1. glassy TiO2–TeO2–Nb2O5–Ga2O3 (62.9 mol% TiO2, 22.9 mol% TeO2, 10.9 mol% Nb2O5, 3.4 mol% Ga2O3): ML-r2SCAN+rVV10 (remark: a learned potential made the glass) formation energy E_f -2.71 eV/atom